Estimated by a model fitted to DFT

Sr(111) coating on Al-terminated AlB2(0001) by surrogate r2SCAN+rVV10 (remark: this method has passed no lab check, and failed one on pairs that react) -> separation work 1.42 J/m2
orthorhombic TaVO5(100) with a tetragonal Bi2O2Te(112) overlayer by surrogate r2SCAN+rVV10 -> ideal work of separation (W_sep) 0.43 J/m2
α-V3S(101) with a tetragonal Ta5Ge3(110) overlayer by surrogate r2SCAN+rVV10 -> ideal work of separation (W_sep) 4.06 J/m2
Pm-3m YbHg(111) on Cmcm ZrSi2(010) by surrogate r2SCAN+rVV10 -> ideal work of separation (W_sep) 2.05 J/m2